A fitted model's guesses for known or invented materials.

crystal, functional, remark, real part of the refractive index at 633 nm
"amorphous tantalum titanium niobium hafnium oxide (Ti/(Ta+Ti+Nb+Hf) = 0.26, Nb/(Ta+Ti+Nb+Hf) = 0.23, Hf/(Ta+Ti+Nb+Hf) = 0.2)", ML-r2SCAN with HSE06's shift, a learned potential made the glass; this method failed a lab check, 2.178
amorphous indium sodium oxide (Na/(In+Na) = 0.36), ML-r2SCAN with HSE06's shift, a learned potential made the glass; this method failed a lab check, 2.033
"amorphous tantalum aluminum zirconium oxide (Al/(Ta+Al+Zr) = 0.24, Zr/(Ta+Al+Zr) = 0.17)", ML-r2SCAN with HSE06's shift, a learned potential made the glass; this method failed a lab check, 2.027
"amorphous tantalum zinc titanium germanium oxide (Zn/(Ta+Zn+Ti+Ge) = 0.23, Ti/(Ta+Zn+Ti+Ge) = 0.14, Ge/(Ta+Zn+Ti+Ge) = 0.12)", ML-r2SCAN with HSE06's shift, a learned potential made the glass; this method failed a lab check, 2.076
amorphous tungsten boron oxide (B/(W+B) = 0.45), ML-r2SCAN with HSE06's shift, a learned potential made the glass; this method failed a lab check, 1.770
"amorphous SiLaON (30.8 at.% Si, 6.3 at.% La, 46.5 at.% O and 16.4 at.% N)", ML-r2SCAN with HSE06's shift, a learned potential made the glass; this method failed a lab check, 1.738
"amorphous tellurium boron hafnium oxide (B/(Te+B+Hf) = 0.32, Hf/(Te+B+Hf) = 0.14)", ML-r2SCAN with HSE06's shift, a learned potential made the glass; this method failed a lab check, 1.989
"amorphous aluminum titanium lutetium zirconium oxide (Ti/(Al+Ti+Lu+Zr) = 0.27, Lu/(Al+Ti+Lu+Zr) = 0.24, Zr/(Al+Ti+Lu+Zr) = 0.05)", ML-r2SCAN with HSE06's shift, a learned potential made the glass; this method failed a lab check, 1.971
amorphous Sn-Si-Hf-O (cation ratio Sn:Si:Hf = 72:23:5), ML-r2SCAN with HSE06's shift, a learned potential made the glass; this method failed a lab check, 1.924
amorphous zinc bismuth oxide (Bi/(Zn+Bi) = 0.42), ML-r2SCAN with HSE06's shift, a learned potential made the glass; this method failed a lab check, 2.263
amorphous Si72B13Al9Y6 oxide, ML-r2SCAN with HSE06's shift, a learned potential made the glass; this method failed a lab check, 1.503
"amorphous tin aluminum indium oxide (Al/(Sn+Al+In) = 0.42, In/(Sn+Al+In) = 0.05)", ML-r2SCAN with HSE06's shift, a learned potential made the glass; this method failed a lab check, 1.929
"amorphous aluminum tin boron oxide (Sn/(Al+Sn+B) = 0.31, B/(Al+Sn+B) = 0.08)", ML-r2SCAN with HSE06's shift, a learned potential made the glass; this method failed a lab check, 1.810
amorphous tantalum aluminum oxide (Ta0.91Al0.09O2.41), ML-r2SCAN with HSE06's shift, a learned potential made the glass; this method failed a lab check, 2.059
amorphous In61Zn31Mg8 oxide, ML-r2SCAN with HSE06's shift, a learned potential made the glass; this method failed a lab check, 2.126
amorphous Si35Al31B25Mg9 oxide, ML-r2SCAN with HSE06's shift, a learned potential made the glass; this method failed a lab check, 1.531
amorphous Zr-Ge-Hf-O (cation ratio Zr:Ge:Hf = 74:13:13), ML-r2SCAN with HSE06's shift, a learned potential made the glass; this method failed a lab check, 2.132
amorphous aluminum strontium oxide (Al0.85Sr0.15O1.425), ML-r2SCAN with HSE06's shift, a learned potential made the glass; this method failed a lab check, 1.667
amorphous Mo85Al9Nb6 oxynitride with 10% N, ML-r2SCAN with HSE06's shift, a learned potential made the glass; this method failed a lab check, 2.032
"amorphous lanthanum niobium hafnium titanium oxide (Nb/(La+Nb+Hf+Ti) = 0.28, Hf/(La+Nb+Hf+Ti) = 0.15, Ti/(La+Nb+Hf+Ti) = 0.09)", ML-r2SCAN with HSE06's shift, a learned potential made the glass; this method failed a lab check, 2.108
"amorphous zinc germanium boron oxide (Ge/(Zn+Ge+B) = 0.35, B/(Zn+Ge+B) = 0.15)", ML-r2SCAN with HSE06's shift, a learned potential made the glass; this method failed a lab check, 1.815
amorphous aluminum titanium hafnium oxide (Al0.78Ti0.14Hf0.08O1.61), ML-r2SCAN with HSE06's shift, a learned potential made the glass; this method failed a lab check, 1.832
amorphous N50Zr45Ta5 oxide, ML-r2SCAN with HSE06's shift, a learned potential made the glass; this method failed a lab check, 1.991
"amorphous ZrSiON (37.3 at.% Zr, 1.2 at.% Si, 30.8 at.% O and 30.8 at.% N)", ML-r2SCAN with HSE06's shift, a learned potential made the glass; this method failed a lab check, 2.596
amorphous In75Si25 oxide, ML-r2SCAN with HSE06's shift, a learned potential made the glass; this method failed a lab check, 1.945
amorphous gallium tin oxide (Sn/(Ga+Sn) = 0.28), ML-r2SCAN with HSE06's shift, a learned potential made the glass; this method failed a lab check, 1.959
"amorphous WSiAlON (20 at.% W, 9.8 at.% Si, 2.9 at.% Al, 33.6 at.% O and 33.6 at.% N)", ML-r2SCAN with HSE06's shift, a learned potential made the glass; this method failed a lab check, 2.272
"amorphous Si:H (44 at.% H, 1.691 g/cm3)", ML-r2SCAN with HSE06's shift, a learned potential made the glass; this method failed a lab check, 2.86
"amorphous silicon boron germanium oxide (B/(Si+B+Ge) = 0.27, Ge/(Si+B+Ge) = 0.08)", ML-r2SCAN with HSE06's shift, a learned potential made the glass; this method failed a lab check, 1.469
amorphous C40B35N25 at 3.254 g/cm³, ML-r2SCAN with HSE06's shift, a learned potential made the glass; this method failed a lab check, 2.68
amorphous lutetium germanium oxide (Lu0.95Ge0.05O1.525), ML-r2SCAN with HSE06's shift, a learned potential made the glass; this method failed a lab check, 1.983
amorphous Zn63W26Cu11 oxide, ML-r2SCAN with HSE06's shift, a learned potential made the glass; this method failed a lab check, 2.003